Estimates for ideal, clean interfaces

Crystal; Functional; Remark; Work of separation [J/m²]
Cu3Au(100) (Pm-3m)/Ir(100) (Fm-3m) stack; estimated r2SCAN+rVV10; -; 5.38
Ca(001)/B-terminated MoB2(0001) (rhombohedral MoB2 type) interface; estimated r2SCAN+rVV10; this method has passed no lab check, and failed one on pairs that react; 2.96
LiO(10-12) (P6_3/mmc)/HoNiSb(110) (F-43m) stack; estimated r2SCAN+rVV10; -; 3.31
Pm-3m Ti3AlC(100) on Fm-3m ScS(100); estimated r2SCAN+rVV10; -; 1.88
Fddd TiSi2(001) on P4/mmm MnPt(101); estimated r2SCAN+rVV10; -; 3.61
HfTe2(0001) (P-3m1)/Ba2HfS4(110) (I4/mmm) stack; estimated r2SCAN+rVV10; this method failed a lab check: work of separation; 0.22
FePd(101) (P4/mmm)/MnPt(101) (P4/mmm) stack; estimated r2SCAN+rVV10; -; 3.73
Ni3Si(100) (Pm-3m)/Na2S5(001) (Pnma) stack; estimated r2SCAN+rVV10; this method failed a lab check: work of separation; 2.63
KHoS2(0001) (R-3m)/CaMg2Sb2(0001) (P-3m1) stack; estimated r2SCAN+rVV10; -; 0.57
I41/amd Sn(100) on P6/mmm NbB2(10-11); estimated r2SCAN+rVV10; -; 1.55
TbZn(110) (Pm-3m)/Co2AlSi2(01-11) (P-3m1) stack; estimated r2SCAN+rVV10; -; 2.76
Al(001)/HfSi2(101) (C49 type) interface; estimated r2SCAN+rVV10; this method has passed no lab check, and failed one on pairs that react; 2.07
LuIr2(111) (Fd-3m)/CoSi(111) (P2_13) stack; estimated r2SCAN+rVV10; -; 4.03
Pb(111) (Fm-3m)/MnPt(110) (P4/mmm) stack; estimated r2SCAN+rVV10; -; 2.08
Pm-3n Cr3Si(100) on Fm-3m PaAs(100); estimated r2SCAN+rVV10; -; 3.07
I-42d ZnGeP2(101) on R3m BaTiO3(11-20); estimated r2SCAN+rVV10; -; 0.95
Fm-3m NiSi2(111) on Pbcm PbO(100); estimated r2SCAN+rVV10; this method failed a lab check: work of separation; 0.42
La2O3(110) (Ia-3)/BaSrTi2O6(100) (I4mm) [perovskite (110)] stack; estimated r2SCAN+rVV10; -; 1.42
TbHg(110) (Pm-3m)/Cu2SiS3(010) (Cc) stack; estimated r2SCAN+rVV10; this method failed a lab check: work of separation; 1.98
Pm-3m FeCo(110) on I-42d CuGaSe2(101); estimated r2SCAN+rVV10; this method failed a lab check: work of separation; 1.92
ZrS(001) (P4/nmm)/NbTe2(10-1) (C2/m) stack; estimated r2SCAN+rVV10; -; 0.59
YbPd(110) (Pm-3m)/TiO(001) (C2/m) stack; estimated r2SCAN+rVV10; -; 1.92
WC(10-11) (P-6m2)/TiIr3(100) (Pm-3m) stack; estimated r2SCAN+rVV10; -; 5.48
Ni3Sn4(100) (C2/m)/NiS(11-20) (R3m) stack; estimated r2SCAN+rVV10; -; 1.99